Output of a DFT surrogate for real and hypothetical materials:

At the ML-r2SCAN level, PbOF (space group Cmce) shows a hole polaron mass of 5.9 m_e.
According to ML-r2SCAN + spin-orbit coupling, PbSeFI (space group #12) has a conduction spin splitting of 0.0 meV.
According to ML-r2SCAN+rVV10 with HSE06 band edges, a Eu-for-Zn substitution in ordered Cd₀.₅Zn₀.₅Te (space group #122) (at the chemical potential limit most favorable to the defect) (remark: further charges may be stable) has a formation energy with Fermi level at valence band top (charge 0) of 1.50 eV.
According to ML-r2SCAN+rVV10, Tl4SbTe4 (space group C2/m) has a resistivity times mean free path along best axis of 39.7 ×10⁻¹⁶ Ω m².